Zr₆RhSn (space group P6̄m2) by ML-r2SCAN => absorptive part of the interband relative permittivity at 1 eV 51.1
CaCo₂Fe₂B (space group P4/mmm) by ML-r2SCAN => crystal density 5.89 g/cm3
hexagonal WN(0001)/orthorhombic SrRuO₃(010) by ML-r²SCAN+rVV10 => shortest distance across the interface 1.94 angstrom
ordered Zr₇Sc₄Al₀.₅Ga₃.₅Sn (space group Cm) by ML-r2SCAN => absorption cross section per unit volume of a small sphere in water from 400 to 700 nm 15.7 μm²/μm³
MgAl₂FeCo₄Ge₃ (space group Pm) by ML-r2SCAN => interconnect figure of merit ρλ 28.6 ×10⁻¹⁶ Ω m²
Na₂NiB₂Pt₃S₉ (space group P2₁/c) by ML-r²SCAN+SOC => k-linear spin-splitting coefficient of the valence band 0.0000 eV Å
(SeH₄)₂VF₅ (space group Pnma) by ML-r²SCAN+U+rVV10 => energy separation to the next valence band of the same spin 0.002 eV
EuIr₄Si₃ (space group P4/mmm) by ML-r2SCAN => 633 nm reflectance 46.8 %
BaAl(BO3)Cl2 (space group P212121) by ML-r²SCAN shifted to the HSE06 gap => ideal solar conversion efficiency of a 0.5 micron thick PV cell without phonon-assisted absorption 0.0 %
LuBiO₂Cl₂ (space group P4mm) by ML-HSE06 => total magnetic moment per atom 0.000 μB/atom
ordered Mg₀.₂₅Hg₀.₇₅Te (space group P4̄3m) by ML-r²SCAN+rVV10 => zero-point energy (ZPE) 19.0 meV/atom
CaMgMn₄O₁₆ (space group P4mm) by ML-r2SCAN => predicted bandgap volume deformation potential α_V 0.97 eV
K₂BaTe₅As₄ (space group Cc) by ML-r²SCAN+rVV10 and r²SCAN => e⁻ polaron eff. mass 0.56 m₀
Rb2Mg3SnS5 (space group Ibam) by ML-r²SCAN+SOC => CB spin-splitting coefficient α 0.0000 eV Å
Sr3CdN2Cl2 (space group Cm) by ML-r2SCAN => valence-band density-of-states effective mass 12.1 m₀
La2Ni3Ga6 (space group P-62m) by ML-r2SCAN => interconnect figure of merit ρλ 17.5 ×10⁻¹⁶ Ω m²
RbNpV₂O₈ (space group P6₃/mcm) by ML-r²SCAN+U => μ_0M_s 0.099 T
C₂₀H₁₂Y₃N₁₄S₆(1 1 0) surface (space group P1̄), from the bulk band edges by ML-HSE06 => electron affinity (EA) 4.11 eV
Rb2BaHf4H10N10 (space group Fdd2) by ML-r2SCAN => reflectance in the transparent region below the gap 0.112
CaMn(SO4)2 (space group P-3m1) by ML-r²SCAN+U shifted to the HSE06 gap => long-wavelength birefringence 0.0160
Rb₂Pb₂Hf₂O₇ (space group P3̄m1) by ML-r²SCAN shifted to the HSE06 gap+SOC => 589 nm birefringence 0.072
SmVIr₂ (space group P4/mmm) by ML-r2SCAN => Young's modulus 183 GPa
C₁₀H₁₆CoO₁₀ (space group P1̄) by ML-r2SCAN => mean-field estimate of the ordering temperature 12.6 K
Hf₂Sc₂Rh₃CI (space group P6₃/mmc) by ML-r2SCAN => density of states at the Fermi level 0.470 per eV per atom